Surrogate-model predictions

MgO(100)/SrTe(100) stack / ML-predicted r2SCAN+rVV10 / work of separation: 0.39 J/m²
PbTe(100)/Ba3GeO(010) stack / ML-predicted r2SCAN+rVV10 / work of separation: 0.68 J/m²
RbF(100)/NaErS2(0001) stack / ML-predicted r2SCAN+rVV10 / work of separation: 0.51 J/m²
HfSi2(021)/PdHg(101) stack / ML-predicted r2SCAN+rVV10 / work of separation: 2.31 J/m²
LiTl(100)/AlP(100) stack / ML-predicted r2SCAN+rVV10 (remark: this method failed a lab check: work of separation) / work of separation: 1.45 J/m²
Zr5Te4(110)/CaPtO3(011) stack / ML-predicted r2SCAN+rVV10 (remark: this method failed a lab check: work of separation) / work of separation: 2.33 J/m²
P63/mmc Tl(0001) on P213 CoSi(111) / ML-predicted r2SCAN+rVV10 / work of separation: 2.03 J/m²
Ta2C(0001)/NiSi2(110) stack / ML-predicted r2SCAN+rVV10 / work of separation: 4.32 J/m²